# Neural-network predictions for materials that may not exist

tetragonal strontium zirconium arsenide (Sr$_4$ZrAs$_4$) (space group P4$_2$/nmc), (1 0 0) surface | ML-RPBE | Cl adsorption energy (RPBE) -1.4 eV
monoclinic barium chromium zirconium oxide (Ba$_3$Cr$_2$ZrO$_9$) (space group C2), (0 0 1) surface | ML-RPBE | C adsorption energy (RPBE) 3.8 eV
hexagonal Sc$_2$CO (space group P6$_3$/mmc), (21$\bar{3}$0) surface | ML-DFT (r2SCAN) | H adsorption energy (r2SCAN) -0.9 eV
cubic gallium aluminum arsenide (Ga$_7$AlAs$_8$) (space group F$\bar{4}$3m), (1 1 0) surface | ML-DFT (r2SCAN) | H adsorption energy (r2SCAN) 0.6 eV